Surrogate-model predictions

{"formula": "HfZrO4", "sg": "Pc", "case": "substitutional Li on the Zr site next to a vacancy on the O sublattice, an ordered alloy", "xc": "estimated HSE06", "charge-conserving binding energy for Li_Zr(0) + v_O(+2) → Li_Zr–v_O(+2) [eV]": 1.28}